Values estimated by a neural network for real and hypothetical materials (not simulated directly):

formula	space group	method	estimated band gap [eV]
RbAlGe2P4	Pc	ML-r²SCAN	1.07